Properties predicted by machine learning for materials that may not exist:

ML-r²SCAN on a learned potential's paths run on cubic lanthanum arsenide (space group Fm-3m), As interstitial migration, path: the easiest finished: migration energy = 0.60 eV
ML-r²SCAN on a learned potential's paths run on monoclinic BaLaC4 (space group C2/m), Ba vacancy hopping, path: the easiest finished: migration energy = 0.90 eV